* RbAu3In4 (#123), neutral Au vacancy, under gold-rich conditions: ML-r²SCAN formation energy 0.90 eV
* ordered Na0.5Li0.5VMoO6 (#1): ML-r2SCAN+rVV10 effective hole mass 5.1 m0
* Bi(0001)/Mg2SiO4(100) (olivine structure): ML-r2SCAN+rVV10 with HSE06 band edges n-type SBH 4.04 eV
* antifluorite Ca2Ge, migration of the Ca vacancy, ion charge: 2, path: the easiest: ML-r2SCAN on a learned potential's paths barrier height for migration 0.51 eV
* La5AlTe4 (110) (#87): ML-r²SCAN vacuum work function 2.76 eV
* Ca2CoO4 (#70): ML-DD-RSH-CAM predicted band gap 4.03 eV
* Ti6AlO (21-31) (#148): ML-r²SCAN vacuum work function 3.94 eV
* amorphous Se83Ta17 oxide: ML-r2SCAN+rVV10 (remark: a learned potential made the glass) energy of formation ΔEf -1.43 eV atom⁻¹
* glassy Zr0.73Te0.27Ox: ML-r2SCAN+rVV10 (remark: a learned potential made the glass) volumetric mass density 5.40 g/cm^3
* BaMg2BiSb (#156), C atom occupying a Sb lattice site: ML-HSE (remark: further charges may be stable) transition level ε(0/-1) measured from the VBM 0.22 eV
* glassy Te0.49Se0.45P0.06: ML-r2SCAN+rVV10 (remark: a learned potential made the glass) modulus of elasticity in tension 16.5 GPa
* RhPd3Pt4 (#139): ML-r²SCAN Drude plasma energy ħΩ_p 6.11 eV